Surrogate-model predictions for possibly hypothetical materials:

When GaAs (110) covered by HfC is calculated with ML-r2SCAN, the interfacial energy γ is 0.73 J/m2. When AlMn2Ge2 (space group P-3m1) is calculated with ML-r2SCAN, the ωp is 3.35 eV. When MnSi4 (space group P3121) is calculated with ML-r2SCAN, the ωp is 1.21 eV. When a neutral Nb vacancy in Y12Nb3InO27 (space group Imma) (Nb-rich) is calculated with ML-r2SCAN, the energy of formation is 15.44 eV. When TiHfGe2C2O12 (space group P-1) is calculated with ML-r2SCAN+rVV10, the electron band mass is 9.4 mₑ. We ran ML-r2SCAN with HSE06 band edges on CoSn2 on AlSb(001) (remark: this method failed a lab check) and found that its Schottky barrier Φn is 1.00 eV. When interstitial N (N_{i}) diffusion in Sc4SbN3 (space group P63/mmc) (path: the easiest) is calculated with ML-r2SCAN on a learned potential's paths, the migration barrier is 1.02 eV. When In0.5625Al0.125Ga0.3125As/In0.5Ga0.5As0.75P0.25 on In0.1875Al0.8125Sb(001) is calculated with ML-HSE06+SOC (remark: this method failed a lab check), the valence-band edge of In0.5625Al0.125Ga0.3125As above that of In0.5Ga0.5As0.75P0.25 is -0.05 eV.